At the ML-r2SCAN+rVV10 level, amorphous Si42Al41W10B7 oxynitride with 45% N (remark: a learned potential made the glass) shows a formation energy of -2.1 eV/atom.
According to ML-r2SCAN+rVV10, the (111) surface of S5Se8 (space group F-43m) has a surface energy of 0.2 J/m2.
According to ML-r2SCAN meta-GGA, Al2Zn2PNO6 (space group Cc, no. 9) has an electron effective mass of 0.4 m_e.
According to ML-r2SCAN with HSE06 band edges, a V2C/CdTe (001) stack (remark: this method failed a lab check) has an electron barrier of 0.3 eV.